Estimates for ideal, clean interfaces

| Formula | Theory | Work of separation [J m⁻²] |
|---|---|---|
| film of orthorhombic Zr3AlN(010) on cubic MgPd(100) | surrogate r2SCAN+rVV10 | 4.22 |
| P63/mmc Re(10-10) on P21212 Pd7Se4(010) | surrogate r2SCAN+rVV10 | 3.23 |